A fitted model's guesses for materials that may not exist (not first-principles results)

With ML-r2SCAN+rVV10 with HSE06 band edges, we obtain for a P6$_3$/mmc Re(10-10) contact to P4$_2$/mmc PtS(112) (remark: this method failed a lab check) an electron barrier of 0.73 eV.